Surrogate-model predictions

ML-predicted r2SCAN+rVV10 run on tetragonal ZrH2(101) on top of cubic RbI(100) (remark: this method failed a lab check: work of separation) finished: work of separation = 0.3 J/m^2
ML-predicted r2SCAN+rVV10 run on orthorhombic Ag2GeS3(100) on top of rhombohedral SrZrN2(10-14) finished: work of separation = 0.9 J/m^2
ML-predicted r2SCAN+rVV10 run on bcc Mo(110) on top of orthorhombic Ti6Ge5(110) finished: work of separation = 4.3 J/m^2
ML-predicted r2SCAN+rVV10 run on fcc Cu(100) on top of cubic Rb2O(110) (remark: this method failed a lab check: work of separation) finished: work of separation = 0.9 J/m^2
ML-predicted r2SCAN+rVV10 run on cubic SrCl2(110) on top of orthorhombic Si2CN4(100) finished: work of separation = 0.8 J/m^2
ML-predicted r2SCAN+rVV10 run on trigonal Ge2As2Te5(0001) on top of cubic ZnSe(111)B finished: work of separation = 0.4 J/m^2
ML-predicted r2SCAN+rVV10 run on I-4 ZnIn2Te4(100) on F-43m GaSb(110) finished: work of separation = 0.5 J/m^2
ML-predicted r2SCAN+rVV10 run on P63/mmc Be(10-10) on R-3m Sr2NBr(10-14) (remark: this method failed a lab check: work of separation) finished: work of separation = 1.4 J/m^2